The numbers that follow are not calculations or measurements: all are machine-learned estimates of what the specified method would give. Some random noise has been added.

As for a complex of an interstitial Pt atom and one Si atom in place of a host O atom at nearest-neighbour separation in monoclinic ZrO2, the defect-pair binding energy (all species neutral, positive for attraction) with ML-estimated HSE06 comes out at about 4.2 eV.
The ML-estimated r2SCAN result for the interface segregation energy of a single Zn interstitial at the boundary between Ge(110) and a film of V3Si (A15) (remark: an idealized interface) is -2.7 eV.
Based on ML-estimated r2SCAN, the interface segregation energy (lowest-energy interface site minus semiconductor bulk site) for a single Nb interstitial located at the Si(001)/V3Ge (relaxed from COD 1538974) boundary (remark: an idealized interface) is estimated at -2.1 eV.
With the ML-estimated r2SCAN functional, the segregation energy (minimum dopant energy over interface sites minus its energy within the semiconductor) for an interstitial B atom at the interface of HfW2 on Si(110) (remark: an idealized interface) works out to -3.8 eV.
Property: interfacial work of separation (both surfaces relaxed, impurity retained by the one that binds it more strongly); system: Li(110)/rock salt-type HfC(110) with 3/4 ML of Zr between film and substrate (remark: this method has passed no lab check, and failed one on pairs that react); ML-estimated r2SCAN+rVV10 value: 1.8 J/m².
With exchange and correlation described by ML-estimated HSE06, the binding energy (drop in energy from two distant neutral defects to one neutral pair) for the nearest-neighbour configuration of one vanadium atom in an interstitial position and one Zn atom in an interstitial position in SiGe (F-43m) is 1.0 eV.
Going by ML-estimated HSE06, the binding energy (energy released when two neutral defects form a neutral pair) for the Fe_Sn substitutional defect immediately neighbouring an interstitial S atom in litharge-type SnO should be 1.62 eV.
[ML-estimated HSE06] The binding energy (drop in energy from two distant neutral defects to one neutral pair) for Ca occupying one Zn site next to P on the S sublattice in ZnS is 0.2 eV.
For the TiAl(101)/olivine-type BeAl2O4(101) stack with an amount of Si equivalent to 0.88 ML between the layers (remark: not checked against measurements), ML-estimated r2SCAN gives the relaxed interfacial work of separation as about 0.93 J/m2.
Going by ML-estimated HSE06, the pairing energy (isolated neutral defects minus neutral pair, positive if bound) for the nearest-neighbour configuration of Ni at a site normally held by Mo and a single P atom replacing S in bulk 2H-MoS2 should be 1.0 eV.
According to ML-estimated HSE06, the binding energy (neutral pair relative to its separate neutral parts, positive if bound) for the Na_Zn substitutional defect directly beside interstitial Au in zinc-blende ZnTe equals 1.34 eV.
For Cr(110) deposited over 11.9 P atoms per square nanometre on tungsten carbide-type TaN(10-10) (remark: this method has passed no lab check, and failed one on pairs that react), the ML-estimated r2SCAN+rVV10 relaxed separation work (lower of the values for leaving the impurity on the film or on the substrate) is 0.8 J/m2.
